Estimates, from a fitted model

ML-estimated melting point [K]:
AgGa2SbSe2: 1037
Pt$_{2}$CO$_{4}$: 1110
Fe$_{1.08}$Te$_{0.85}$Se$_{0.15}$: 1193
Au2CoSb (space group I4/mmm): 986
silicon mononitride (SiN): 1840
YTl$_{6}$VSb$_{2}$S$_{10}$: 872
Ga$_{9}$Pt$_{2}$: 751
K$_{3}$Sr$_{6}$RhN$_{6}$: 1186